Rough figures, taken from calculations and perturbed at random

approximate HSE06 gives Sc on Hf's site next to interstitial F in monoclinic HfO2 (remark: the host may rearrange around Sc_Hf–F_i(-1); Sc_Hf–F_i can rearrange into a lower defect) a transition level above valence band (-1/-2) of 0.99 eV.
approximate HSE06 predicts that Cl on O's site next to F on O's site in monoclinic ZrO2 [P21/c] has a (0/-2) level measured from the valence band maximum of 5 eV.
approximate HSE06 gives C on the Si sublattice with an interstitial Fe atom as its nearest neighbour in diamond cubic Si [Fd-3m] a +1/0 thermodynamic level (from VBM) of 0.71 eV.
approximate HSE06 predicts that Y at a site normally held by Al paired with one Ti atom in place of a host Al atom at nearest-neighbour distance in α-Al2O3 has a ε(0/-1) referenced to the valence band edge of 6.09 eV.